# Surrogate-model predictions for real and hypothetical materials

| crystal | symmetry | system | theory | remark | result |
|---|---|---|---|---|---|
| SnS2 | P63/mmc | Al on Sn's site, in the growth that favours it most | ML-r2SCAN+rVV10 with HSE06 band edges | further charges may be stable | defect formation energy at mid-gap 0.89 eV |
| YSbF₈ | P2₁/m | native F interstitial, at the defect's most favorable μ limit | ML-r2SCAN with HSE06 band edges | further charges may be stable | defect formation energy at mid-gap 1.61 eV |
| Cu₂Al₂SeS₃ | C2 | Mg dopant on a Cu site, at the defect's most favorable μ limit | ML-r2SCAN with HSE06 band edges | further charges may be stable | defect formation energy at mid-gap 0.82 eV |
| Hf₃MoN₆ | R3 | native N interstitial, at the defect's most favorable μ limit | ML-r2SCAN with HSE06 band edges | further charges may be stable | defect formation energy at mid-gap 3.39 eV |
| Ra2MgWO6 | Fm-3m | interstitial W, in the growth that favours it most | ML-r2SCAN with HSE06 band edges | further charges may be stable | defect formation energy at mid-gap 1.58 eV |
| BaLaAgSe₂S | Cmcm | Cl dopant on a S site, at the defect's most favorable μ limit | ML-r2SCAN+rVV10 with HSE06 band edges | further charges may be stable | defect formation energy at mid-gap 0.90 eV |
| CaGa₂O₄ | Pnma | Sr dopant on a Ga site | an ML model of the study of a defect (r2SCAN, against HSE06's band edges) | further charges may be stable | E_f(defect) at EF = (EV + EC)/2 for the most favorable chemical potentials 2.57 eV |
| MgSO4 | Cmcm | Cu on Mg's site, in the growth that favours it most | ML-r2SCAN with HSE06 band edges | further charges may be stable | defect formation energy at mid-gap 0.21 eV |
| AuGe₁₆F₃₁ | Pnnm | Cl interstitial defect, at the defect's most favorable μ limit | ML-r2SCAN with HSE06 band edges | further charges may be stable | defect formation energy at mid-gap 0.92 eV |
| CaCu₂S₂ | P3̄m1 | Cu antisite on the Ca site, at the defect's most favorable μ limit | ML-r2SCAN with HSE06 band edges | further charges may be stable | defect formation energy at mid-gap -0.11 eV |
| Ca₂MgAs₂ | Cmc2₁ | Al dopant on a Mg site, at the defect's most favorable μ limit | ML-r2SCAN+rVV10 with HSE06 band edges | further charges may be stable | defect formation energy at mid-gap 0.14 eV |
| GaAl2P3 | Cc | P on Ga's site, in the growth that favours it most | ML-r2SCAN+rVV10 with HSE06 band edges | further charges may be stable | defect formation energy at mid-gap 1.76 eV |